crystal, functional, remark, result
β-Al1.25In0.5Ga0.25O3/β-Ga0.75Al1.25O3 heterojunction (substrate: β-Al0.75In0.5Ga0.75O3(001)), an ML model of a dielectric-dependent hybrid with spin–orbit coupling, this method failed a lab check, barrier height for holes going from β-Al1.25In0.5Ga0.25O3 to β-Al1.25Ga0.75O3 0.03 eV
SrZrO3/Pb0.5Sr0.5ZrO3 heterojunction (substrate: SrZrO3(001)), an ML model of a dielectric-dependent hybrid with spin–orbit coupling, this method failed a lab check, barrier height for holes going from SrZrO3 to Sr0.5Pb0.5ZrO3 -1.29 eV
β-Al0.75Ga1.25O3/β-Al1.5Ga0.5O3 on β-Al0.5Ga1.5O3(001), an ML model of a dielectric-dependent hybrid with spin–orbit coupling, this method failed a lab check, barrier height for holes going from β-Al0.75Ga1.25O3 to β-Al1.5Ga0.5O3 0.23 eV
β-Ga1.25Al0.75O3/β-AlGaO3 heterojunction (substrate: β-Ga2O3(010)), an ML model of a dielectric-dependent hybrid with spin–orbit coupling, this method failed a lab check, barrier height for holes going from β-Al0.75Ga1.25O3 to β-AlGaO3 0.03 eV
KNbO3/NaTaO3 heterojunction (substrate: SrHf0.5Ge0.5O3(001)), an ML model of a dielectric-dependent hybrid with spin–orbit coupling, this method failed a lab check, barrier height for holes going from KNbO3 to NaTaO3 0.27 eV
Pb0.5Ca0.5HfO3/PbSnO3 heterojunction (substrate: BaZr0.75Ti0.25O3(001)), an ML model of a dielectric-dependent hybrid with spin–orbit coupling, this method failed a lab check, barrier height for holes going from Ca0.5Pb0.5HfO3 to PbSnO3 0.44 eV
KTaO3/NaSbO3 heterojunction (substrate: K0.5Ag0.5NbO3(001)), an ML model of a dielectric-dependent hybrid with spin–orbit coupling, this method failed a lab check, barrier height for holes going from KTaO3 to NaSbO3 0.40 eV
Ba0.5Sr0.5Hf0.25Ti0.75O3/LaY0.25Al0.75O3 heterojunction (substrate: SrTiO3(001)), an ML model of a dielectric-dependent hybrid with spin–orbit coupling, this method failed a lab check, barrier height for holes going from Ba0.5Sr0.5Hf0.25Ti0.75O3 to LaAl0.75Y0.25O3 0.11 eV